Machine-learning estimates, not calculations

At the surrogate HSE06 level, the Ni_i defect and Sc on the Ga sublattice side by side in β-Ga2O3 shows a defect-pair binding energy for Sc_Ga(0) + Ni_i(+2) → Sc_Ga–Ni_i(+2) of 0.05 eV.

At the estimated HSE06 level, As on Sr's site next to interstitial H in tetragonal SrTiO3 shows a Fermi-level-dependent binding energy at the conduction band's bottom of 1.01 eV.

According to ML-HSE06, the Be-on-Ga substitution with a single Zr atom replacing Ga as its nearest neighbour in wurtzite GaN has a E_B (neutral) of 3.39 eV.

At the ML-HSE06 level, a Co_i interstitial beside Cl at a Se site in zinc-blende ZnSe (space group F-43m) shows a defect-pair binding energy for Cl_Se(+1) + Co_i(0) + e⁻ → Cl_Se–Co_i(0) of 0.36 eV.

At the ML-predicted HSE06 level, C on the O site paired with an extra, interstitial Li atom in alpha-quartz SiO2 shows a binding energy, neutral complex from neutral partners of 4.11 eV.

At the estimated HSE06 level, the Hf-on-Al substitution and Cl at an interstitial site side by side in rhombohedral LaAlO3 shows a binding energy (attraction positive) for Hf_Al(+1) + Cl_i(-1) → Hf_Al–Cl_i(0) of 0.57 eV.

At the ML-HSE06 level, the first-neighbour pair formed by the C monovacancy and the N_i defect in diamond shows a binding energy evaluated at the valence band's top of 5.62 eV.

At the ML-predicted HSE06 level, the 1NN complex of the Ti-on-Ca substitution with Al on the Ca sublattice in fluorite CaF2 shows a pair binding energy (Al_Ca(-1) + Ti_Ca(-1) → Al_Ca–Ti_Ca(-2)) of 0.38 eV.

According to estimated HSE06, the nearest-neighbour configuration of the C_In substitutional defect and the B-on-In substitution in zinc-blende InP (space group F-43m) has a fixed-charge binding energy for B_In(0) + C_In(-1) → B_In–C_In(-1) of 0.17 eV.

According to ML-HSE06, a nearest-neighbor pair of an extra, interstitial nickel atom and an extra, interstitial hydrogen atom in diamond cubic Si has a binding energy associated with H_i(+1) + Ni_i(0) → H_i–Ni_i(+1) of 0.26 eV.

According to surrogate HSE06, arsenic on the nitrogen site next to hafnium at a silicon site in orthorhombic Si2N2O has a reaction energy gain for As_N(+2) + Hf_Si(0) → As_N–Hf_Si(+2) of 0.96 eV.

At the surrogate HSE06 level, the 1NN complex of substitutional Sr on the Hf site with Zn on the Zr sublattice in HfZrO4 (space group Pc) (an ordered alloy) shows a binding energy when E_F lies at the host's own trapped hole's level of 0.85 eV.

At the ML-estimated HSE06 level, Ge on B's site next to Hf on B's site in c-BAs shows a pair binding energy (Ge_B(+1) + Hf_B(+1) → Ge_B–Hf_B(+2)) of -0.46 eV.

At the surrogate HSE06 level, a complex of one Zn atom in place of a host Ge atom and Mg substituting for Ge at nearest-neighbour separation in diamond-cubic Ge shows a binding energy (positive if they attract) (Mg_Ge(-2) + Zn_Ge(-2) + 2 h⁺ → Mg_Ge–Zn_Ge(-2)) of -0.26 eV.

At the estimated HSE06 level, the nearest-neighbour configuration of C substituting for N and substitutional Sn on the Al site in w-AlN shows a binding energy for C_N(-1) + Sn_Al(+1) → C_N–Sn_Al(0) of 1.4 eV.

At the surrogate HSE06 level, Mg occupying one B site immediately neighbouring the Cl_i defect in h-BN (space group P63/mmc) shows a reaction energy gain for Mg_B(0) + Cl_i(+1) → Mg_B–Cl_i(+1) of 1.76 eV.

According to ML-HSE06, the nearest-neighbour configuration of a single Ti atom replacing Si and the Sn-on-Si substitution in 4H-SiC has an energy released by the reaction Sn_Si(0) + Ti_Si(-1) → Sn_Si–Ti_Si(-1) of -0.01 eV.

At the ML-HSE06 level, Cd on Ga's site next to Li on In's site in InGaZnO4 (space group P2/m) (an ordered alloy) shows a binding energy of the complex formed via Cd_Ga(-1) + Li_In(-2) → Cd_Ga–Li_In(-3) of -0.61 eV.

At the estimated HSE06 level, Ag on In's site next to Hf on In's site in bixbyite In2O3 shows a binding energy (positive if they attract) (Ag_In(+1) + Hf_In(+1) → Ag_In–Hf_In(+2)) of -0.16 eV.

According to ML-HSE06, S on O's site next to a vacancy of O in α-Al2O3 (space group R-3c) has a binding energy for all-neutral constituents of 0.42 eV.

At the ML-predicted HSE06 level, substitutional Be on the Sn sublattice next to a Be_Sn substitution in cassiterite (SnO2) shows a binding energy for Be_Sn(-2) + Be_Sn(-2) → Be_Sn–Be_Sn(-4) of -1.34 eV.

At the surrogate HSE06 level, one Mn atom in an interstitial position with interstitial Ni as its nearest neighbour in zinc-blende GaAs shows a binding energy for all-neutral constituents of 0.33 eV.

At the ML-HSE06 level, the nearest-neighbour pair of Cl on the Te sublattice and substitutional C on the Te site in ZnTe (space group F-43m) shows a binding energy (attraction positive) for C_Te(-2) + Cl_Te(+1) → C_Te–Cl_Te(-1) of 0.67 eV.

At the surrogate HSE06 level, Re on the Zn site next to a Zn vacancy in wurtzite ZnO (space group P63mc) shows a charge-neutral pair binding energy of 4.81 eV.